Machine-learning estimates, not calculations

1. monoclinic HfO2, As on O's site next to interstitial H: surrogate HSE06 energy lowering upon pairing, As_O(-1) + H_i(+1) → As_O–H_i(0) 0.95 eV
2. 4H-SiC, F on C's site next to Ru on C's site: estimated HSE06 (remark: shallow levels aren't counted) energy of the +5/+3 transition above the valence band top 0.21 eV